Machine-learned estimates follow: all values approximate what the named method would give, and none is a calculation or measurement. Some random noise has been added.

For a pair of adjacent defects in HfZrO4 (Pc) comprising the O interstitial and an extra Mn atom between lattice sites, the binding energy (drop in energy from two distant neutral defects to one neutral pair) expected from surrogate HSE06 is 4.1 eV.
The surrogate r2SCAN prediction for the dopant segregation energy (best interface site relative to the semiconductor interior, negative if the interface is preferred) of a single C interstitial at the buried interface of Be-covered Si(110) (remark: an idealized interface) is about -3.1 eV.
[surrogate HSE06] The association energy (energy released on pairing, with all species neutral) for the Zn_Si substitutional defect and Co at a site normally held by Si side by side in Si (Fd-3m) is 0.1 eV.
Surrogate HSE06 predicts the binding energy (drop in energy from two distant neutral defects to one neutral pair) for a pair of adjacent defects in SiGe, ordered as zinc blende (the real alloy is random) comprising the Si monovacancy and substitutional Sc on the Ge site to be 3.2 eV.
Method: surrogate HSE06; property: cumulative binding energy; structure: the As3SeV cluster in germanium (remark: all defects neutral); value: 6.9 eV.
With exchange and correlation described by surrogate r2SCAN, the segregation energy (dopant energy at the best interface site minus that inside the semiconductor) for one Mg atom in place of a host Si atom located at the SiGe(001)/Ti2In5 boundary (remark: an idealized interface) is -2.04 eV.
Property: neutral binding energy (referenced to the two isolated neutral defects, positive if pairing is favoured); system: a single Li atom replacing Si and one Li atom in place of a host Si atom side by side in ZrSiO4 (I41/amd); surrogate HSE06 value: -0.1 eV.
Going by surrogate r2SCAN+rVV10, the work of separation for the Pb(111)/La2SiO5(100) (X1 oxyorthosilicate structure) interface with 5.7 atoms/nm² of O (remark: this method failed a lab check: a work of adhesion's change between two substrates) should be 1.18 J/m².
Property: relaxed work of separation (impurity left on the energetically preferred surface); system: the interface between Bi(0001) and fluorite-type ThO2(111) containing an amount of Cl equivalent to 1.86 ML (remark: this method failed a lab check: a work of adhesion's change between two substrates); surrogate r2SCAN+rVV10 value: about 0.6 J/m².
